In place of calculations or measurements, all entries below give a machine-learned model's estimate of what the named method would yield. Some random noise has been added.

The surrogate HSE06 result for the neutral-pair binding energy (positive when the pair is more stable than its separate neutral parts) of Ge containing Ta on the Ge sublattice and O at an interstitial site as nearest neighbours is 2.1 eV.
System: the Li_i defect at the buried interface of TiC-covered Ge(111) (remark: an idealized interface); functional: surrogate r2SCAN; bulk-to-interface segregation energy: -0.33 eV.
Next is the Br_N substitutional defect with an extra vanadium atom between lattice sites as its nearest neighbour in wurtzite GaN, where surrogate HSE06 puts the neutral binding energy (referenced to the two isolated neutral defects, positive if pairing is favoured) at about -0.2 eV.
In the surrogate r2SCAN description of one Au atom in an interstitial position at the interface of Os on Ge(001) (remark: an idealized interface), the segregation energy (energy change on moving the dopant from inside the semiconductor to its most stable interface site) is -2.27 eV.
For the Au interstitial at the Ge(001) face beneath a layer of Er5Si3 (remark: an idealized interface), surrogate r2SCAN gives the interfacial dopant segregation energy as about -3.4 eV.
Question: For a single Cr interstitial at the Gd/SiGe(001) interface (remark: an idealized interface), what is the interfacial dopant segregation energy in surrogate r2SCAN? Answer: about -4.12 eV.
In this work, the segregation energy (negative when the best interface site is more stable than a site inside the semiconductor) for interstitial Ni at the interface of Si(001) with an overlayer of ScB2 (remark: an idealized interface) at the surrogate r2SCAN level is -2.0 eV.
According to surrogate r2SCAN, the work of separation (relaxed separated slabs minus the joined interface, per unit area, with the impurity on its preferred side) for Cd(0001) in contact with B-ended aluminium diboride-type HfB2(0001) across an interface containing H at a coverage of 1/3 ML (remark: not checked against measurements) equals 0.80 J/m².
[surrogate r2SCAN+rVV10] The work of separation (relaxed separated slabs minus the joined interface, per unit area, with the impurity on its preferred side) for Sb(0001)/fluorite-type CoSi2(110) with 5.0 atoms/nm² of N between film and substrate (remark: this method has passed no lab check, and failed one on pairs that react) is 0.9 J/m2.
The relaxed separation work (lower of the values for leaving the impurity on the film or on the substrate) that surrogate r2SCAN+rVV10 assigns to ZrO2(001) (baddeleyite structure) coated with Co(0001), with H impurities at 3.7e14 cm⁻² at the boundary (remark: this method failed a lab check: a work of adhesion's change between two substrates) is about 1.44 J/m2.
For wurtzite BeO containing one Au atom in an interstitial position and a single Si atom replacing O as nearest neighbours, the pair binding energy (neutral charge states, negative if unbound) expected from surrogate HSE06 is about 2.3 eV.
For the nearest-neighbour configuration of a vacant O site and interstitial Cr in SiO2 (P3221), we find the surrogate HSE06 neutral-state binding energy to be 3.1 eV.
Within the surrogate r2SCAN approximation, the bulk-to-interface segregation energy for an interstitial Cr atom at the buried interface of PtGe2 (CaCl2 type)-covered Ge(111) (remark: an idealized interface) takes the value -2.1 eV.
Surrogate HSE06 predicts the binding energy (neutral pair relative to its separate neutral parts, positive if bound) for Y on a host lattice site next to a single Ta atom replacing Si in silicon to be 3.58 eV.
The surrogate r2SCAN result for the solute segregation energy (energy with the dopant at its preferred interface site less that with it in the semiconductor) of Ga on the Si sublattice located at the Si(111)/YRh boundary (remark: an idealized interface) is about -1.0 eV.
